Rough figures, taken from calculations and perturbed at random

{"formula": "monoclinic HfO2", "sg": "P21/c", "case": "Mg on Hf's site next to Sn on Hf's site", "xc": "approximate hybrid DFT (HSE06)", "(-2/-4) level's depth below the conduction band minimum [eV]": 0.45}
{"formula": "α-quartz silicon dioxide", "case": "defect pair of a F interstitial and a substitutional Mg impurity at the Si site (F_i–Mg_Si)", "xc": "approximate hybrid DFT (HSE06)", "remark": "Mg_Si–F_i(+1) can rearrange into a lower defect; the host may rearrange around Mg_Si–F_i(+1); Mg_Si–F_i(0) can rearrange into a lower defect; Mg_Si–F_i can rearrange into a lower defect", "(+1/0) level's depth below the conduction band minimum [eV]": 6.53}
{"formula": "α-aluminium oxide", "sg": "R-3c", "case": "defect pair of a substitutional Zn impurity at the Al site and a substitutional Zn impurity at the Al site (ZnAl–ZnAl)", "xc": "approximate hybrid DFT (HSE06)", "(+2/+1) level's depth below the conduction band minimum [eV]": 7.61}
{"formula": "aluminium nitride", "case": "defect pair of a substitutional O impurity at the N site and a substitutional B impurity at the Al site (ON–BAl)", "xc": "approximate hybrid DFT (HSE06)", "(0/-1) level's depth below the conduction band minimum [eV]": 0.74}